Machine-learning estimates, not calculations

corundum (aluminum oxide), Li substitutional on Al adjacent to a Li substitutional on Al by ML-estimated HSE06 → association energy (neutral defects, isolated defects minus complex) 1.42 eV
wurtzite AlN [P63mc], Se on N's site next to Sr on Al's site by estimated HSE06 → association energy (Se_N× + Sr_Al′ ⇌ (Se_N-Sr_Al)′, isolated defects minus complex) 0.42 eV
2H-tungsten diselenide [P6₃/mmc], O substitutional on Se adjacent to a Be substitutional on W by estimated HSE06 → association energy (Fermi energy at mid-gap, isolated defects minus complex) 0.25 eV
HfZrO4 [Pc], Al on Hf's site next to Zn on Hf's site, an ordered alloy by ML-estimated HSE06 → association energy (Fermi level at the host's own trapped hole's level, isolated defects minus complex) 0.99 eV
2H-molybdenum disulphide [P6₃/mmc], Ta substitutional on Mo adjacent to a Sn substitutional on Mo by ML-estimated HSE06 → association energy (Fermi energy at the valence band edge, isolated defects minus complex) -0.07 eV
wurtzite gallium(III) nitride [P6₃mc], F interstitial adjacent to a La substitutional on Ga by surrogate HSE06 → association energy (Fermi energy at the conduction band edge, isolated defects minus complex) 0.73 eV
diamond (carbon), Fe interstitial adjacent to a substitutional O atom by ML-estimated HSE06 → association energy (neutral defects, isolated defects minus complex) 4.48 eV
tungstenite (tungsten disulphide) [P6₃/mmc], Y substitutional on W adjacent to a Cl substitutional on S by ML-predicted HSE06 → association energy (neutral defects, isolated defects minus complex) 2.12 eV
wurtzite zinc(II) oxide [P6₃mc], Sb substitutional on Zn adjacent to an As substitutional on Zn by ML-estimated HSE06 → association energy (As_Zn• + Sb_Zn••• ⇌ (As_Zn-Sb_Zn)••••, isolated defects minus complex) -1.09 eV
baddeleyite-type hafnia, Be interstitial adjacent to a Lu substitutional on Hf by surrogate HSE06 → association energy (Lu_Hf′ + Beᵢ× ⇌ (Lu_Hf-Beᵢ)′, isolated defects minus complex) 0.15 eV
alpha-quartz germania, Co interstitial adjacent to a P substitutional on O by ML-estimated HSE06 → association energy (P_O× + Coᵢ• ⇌ (P_O-Coᵢ)•, isolated defects minus complex) 1.34 eV
alpha-quartz SiO2 [P3221], B on Si's site next to Ba on Si's site by estimated HSE06 → association energy (neutral defects, isolated defects minus complex) 2.52 eV
4H-SiC [P63mc], Au on C's site next to interstitial H by ML-HSE06 → association energy (Au_C× + Hᵢ′ ⇌ (Au_C-Hᵢ)′, isolated defects minus complex) 1.98 eV
C-type yttria, Y vacancy adjacent to a Se substitutional on O by ML-estimated HSE06 → association energy (Se_O•• + V_Y• ⇌ (Se_O-V_Y)•••, isolated defects minus complex) 5.08 eV
rutile titania [P4₂/mnm], Ni substitutional on Ti adjacent to a N substitutional on O by estimated HSE06 → association energy (N_O′ + Ni_Ti′′ ⇌ (N_O-Ni_Ti)′′′, isolated defects minus complex) -0.15 eV
monoclinic zirconium dioxide, Mn interstitial adjacent to a Cl substitutional on O by estimated HSE06 → association energy (Cl_O• + Mnᵢ× ⇌ (Cl_O-Mnᵢ)•, isolated defects minus complex) 0.16 eV